ML-r2SCAN predicts that amorphous Fe44B28Co12Zr16 (remark: a learned potential made the glass) has a ρ of 7.11 g cm⁻³.
ML-r2SCAN+rVV10 predicts that Ge₁₆Sb₅₁Te₃₃ glass (remark: a learned potential made the glass) has an energy of formation of 0.08 eV/atom.
ML-r2SCAN with HSE06 band edges gives the Ta₅Si₃/SiGe(001) metal-semiconductor junction (remark: this method failed a lab check) a Schottky barrier Φn of 0.65 eV.
ML-r2SCAN predicts that Al21 C1 Mg3 Si4 in P4/mbm, #127 has a formation energy from the elements of 0.07 eV/atom.
ML-r2SCAN gives Mn and Zn on each other's sites in Mn3ZnB in Pm-3m (charge: 0) a site-exchange energy for two neighboring atoms of 1.07 eV.
ML-r2SCAN predicts that crystalline MoAl/amorphous ZrO₂ (remark: a learned potential made the glass; this method failed a lab check) has an effective work function of the metal on the dielectric of 3.80 eV.
an ML model of the study of adsorption in HSE06 (starting from r2SCAN's structures) predicts that an Al4 N10 Sc1 Ti5(112̄0) slab in P3m1, #156 has a hybrid-DFT (HSE06) adsorption energy for *Cl of -2.52 eV.
ML-r2SCAN predicts that FrUO3Cl in P21/m has a hole effective mass of 6.1 m_0.